Surrogate-model predictions

| Formula | Symmetry | Case | Theory | Remark | Result |
|---|---|---|---|---|---|
| Si2N2O | Cmc21 | Be at a site normally held by Si with a single Si vacancy as its nearest neighbour | ML-HSE06 | shallow levels aren't counted | transition level above valence band (-2/-4) 3.62 eV |
| zinc-blende CdTe | F-43m | Zr_Cd substitutional defect directly beside Ge at a site normally held by Cd | ML-estimated HSE06 | shallow levels aren't counted | thermodynamic +4/+2 level above the valence band 0.26 eV |
| zinc-blende GaAs | - | +2 state of the interstitial Cr atom | ML-HSE06 | - | migration barrier 0.77 eV |
| β-Ga2O3 | C2/m | Mg on Ga's site next to Mo on Ga's site | surrogate HSE06 | - | binding energy, neutral complex from neutral partners 2.84 eV |